Learned estimates of DFT results for materials that may not exist:

At the ML-r2SCAN level, Al3PPd12Au (space group Pmm2) shows a mean sound speed of 2.45 km/s.